neodymium chromium sulfide (NdCrS₃) (P2₁/c, No. 14) by ML-DFT-r2SCAN → electronic permittivity 9.6
NaSrBO3 (P21/c) by ML-DFT-r2SCAN → electronic permittivity 2.73